At the ML-DFT (r2SCAN) level, a neutral iron-site vacancy (V(Fe)) in InFe2Sm (Pmma) (Fe-rich) shows a formation energy E$_f$ of 1.04 eV.
According to ML-DFT (r2SCAN), neutral Va$_\text{N}$ in AlTi$_3$N$_2$ MAX phase (N-rich) has a formation energy E$_f$ of 3.82 eV.
According to ML-DFT (r2SCAN), a neutral Si vacancy in ZrMnSi2 (Pbam) (Si-rich) has a formation energy E$_f$ of 2.22 eV.
According to ML-DFT (r2SCAN), a neutral Ta vacancy in Ta3MnB7 (Cmcm) (Ta-rich) has a formation energy E$_f$ of 1.95 eV.
At the ML-r2SCAN+rVV10 level, neutral Va$_\text{Ge}$ in Sr$_2$Zn$_2$InGePd (P2$_1$/m) (Ge-rich) shows a formation energy E$_f$ of 1.88 eV.
According to ML-DFT (r2SCAN), neutral Va$_\text{Ru}$ in Hf-Ti-Ta-Ru compound Hf$_2$TiTa$_4$Ru$_5$ (P$\bar{1}$) (Ru-rich) has a formation energy E$_f$ of 2.41 eV.
According to ML-DFT (r2SCAN), neutral Va$_\text{O}$ in Dy(SeO$_3$)F (Pnma) (O-rich) has a formation energy E$_f$ of 3.18 eV.
According to ML-DFT (r2SCAN), neutral Va$_\text{Sc}$ in Sc-Rh-Zn compound Sc$_6$Rh$_2$Zn (Immm) (Sc-rich) has a formation energy E$_f$ of 1.89 eV.
According to ML-DFT (r2SCAN), neutral Va$_\text{N}$ in Mg$_4$SiN$_4$ (P2$_1$/m) (N-rich) has a formation energy E$_f$ of 4.09 eV.
At the ML-DFT (r2SCAN) level, a neutral Sn vacancy in Sr6MgSn(BO3)6 (R-3) (Sn-rich) shows a formation energy E$_f$ of 10.63 eV.
According to ML-DFT (r2SCAN), neutral Va$_\text{Ti}$ in strontium zirconium titanium oxide (Sr$_2$ZrTi$_2$O$_8$) (C2) (Ti-rich) has a formation energy E$_f$ of 13.75 eV.
According to ML-DFT (r2SCAN), neutral Va$_\text{O}$ in magnesium scandium tin oxide (MgSc$_2$Sn$_4$O$_{12}$) (P$\bar{1}$) (O-rich) has a formation energy E$_f$ of 4.18 eV.